Estimates, from a fitted model

Columns: ML-estimated forbidden gap [eV]; ML-estimated Debye temperature θ_D [kelvins]
Na2SrGeSe4 2.7 212
RbLa(SeO3)2 4.9 255
Zn0.15Na0.85InTe2O6 4.0 288
NiMoO3 (R-3) 1.3 490
Sr0.03Ba0.97ZnSO 3.8 297
orthorhombic Rb2Zn3Se4 (Ibam) 3.1 200
KSb3Te2Cl12 2.4 156
Cs3In1.6Ga0.4Cl9 4.6 143